A fitted model's guesses for possibly hypothetical materials (not simulated directly).

[ML-r2SCAN meta-GGA] Ba5Rh2 (P-62m), (21-30) surface: work function φ = 2.2 eV
[ML-r2SCAN meta-GGA] Cd2Pd9Mo9(103) slab (P-1, no. 2): work function φ = 4.5 eV
[ML-r2SCAN meta-GGA] Mg2Mn3Co2BPt6(001) slab (P4mm, no. 99): work function φ = 4.0 eV
[ML-r2SCAN meta-GGA] MnNb2S4(11-21) slab (P-3m1, no. 164): work function φ = 4.8 eV
[ML-r2SCAN meta-GGA] Ni3Ag5 (Cmmm), (221) surface: work function φ = 4.5 eV
[ML-r2SCAN meta-GGA] LaYPd6 (Fm-3m), (110) surface: work function φ = 3.7 eV
[ML-r2SCAN meta-GGA] La2Ni2Ga2C(20-1) slab (C2/m, no. 12): work function φ = 3.1 eV
[ML-r2SCAN meta-GGA] V3Se(210) slab (Pm-3n, no. 223): work function φ = 4.0 eV
[ML-DFT (PBEsol)] Hf2C2N(01-18) slab (R-3m, no. 166): work function φ = 3.3 eV
[ML-r2SCAN meta-GGA] SrPr5Ni2Pd6 (P4/mmm), (112) surface: work function φ = 2.9 eV
[ML-r2SCAN meta-GGA] YAs(10-12) slab (P6_3/mmc, no. 194): work function φ = 3.0 eV
[ML-r2SCAN meta-GGA] Cu2B3Rh(01-12) slab (R-3m, no. 166): work function φ = 5.0 eV